Within ML-r2SCAN+rVV10, P-62m Pd2Si(10-10) on Fm-3m Co(111) (remark: this method failed a lab check) is found to have a work of separation of 3.69 J/m². Within ML-r2SCAN+rVV10, the TaB2(10-12)/tetragonal ZrO2(001) interface, lattice match 3 (remark: this method failed a lab check) is found to have a work of separation of 2.20 J/m². the Fe(100)/rhombohedral InSe(0001) interface was studied in ML-r2SCAN+rVV10 (remark: this method failed a lab check), where its work of separation equals 1.27 J/m². Within ML-r2SCAN+rVV10, P63/mmc Ru(10-10) on P63/mmc WB2(10-12) (remark: this method failed a lab check) is found to have a work of separation of 4.92 J/m². Within ML-r2SCAN+rVV10, the NdSb(100)/triclinic HfZrO4(001) [baddeleyite (001)] interface (remark: this method failed a lab check) is found to have a work of separation of 1.11 J/m². the LiTl(110)/Ti5Si4(001) interface was studied in ML-r2SCAN+rVV10 (remark: this method failed a lab check), where its work of separation equals 1.90 J/m². Within ML-r2SCAN+rVV10, I4/mcm Zr2Si(101) on F-43m GaAs(100) (remark: this method failed a lab check) is found to have a work of separation of 2.58 J/m². Within ML-r2SCAN+rVV10, I-42d ZnSnP2(110) on Pm-3n Mo3Si(110) (remark: this method failed a lab check) is found to have a work of separation of 3.59 J/m². Within ML-r2SCAN+rVV10, the Ca3Ti2O7(100)/KTaO3(100) interface (remark: this method failed a lab check) is found to have a work of separation of 0.77 J/m². R-3m Sr3V2O8(01-15) on P42/mnm Bi2MgO6(100) was studied in ML-r2SCAN+rVV10 (remark: this method failed a lab check), where its work of separation equals 1.45 J/m². the KErTe2(11-20)/Pd2Si(10-10) interface was studied in ML-r2SCAN+rVV10 (remark: this method failed a lab check), where its work of separation equals 1.26 J/m². Fm-3m CaF2(111) on Fm-3m SrTe(100) was studied in ML-r2SCAN+rVV10 (remark: this method failed a lab check), where its work of separation equals 0.39 J/m². the SiGe(110)/Ta(111) interface was studied in ML-r2SCAN+rVV10 (remark: this method failed a lab check), where its work of separation equals 3.79 J/m². the Ta(110)/MgB7(011) interface was studied in ML-r2SCAN+rVV10 (remark: this method failed a lab check), where its work of separation equals 4.41 J/m². P63/mmc Mg(10-10) on R-3c TeO3(01-12) was studied in ML-r2SCAN+rVV10 (remark: this method failed a lab check), where its work of separation equals 6.16 J/m². Within ML-r2SCAN+rVV10, P-3m1 MgO2H2(0001) on Cmcm La3TaO7(001) (remark: this method failed a lab check) is found to have a work of separation of 0.91 J/m².